Values estimated by a neural network for known or invented materials.

When LiBaPO4 in Cc is calculated with ML-r2SCANh (remark: without LO-TO splitting), the maximum zone-center phonon frequency (no LO-TO splitting) is 1089 cm-1.